SnCuGa4 (I4/mcm) | ML-r²SCAN | ΔH_f: 0.09 eV per atom
Sr2Mg2Sb2O (I4/mmm) | ML-r²SCAN | ΔH_f: -1.60 eV per atom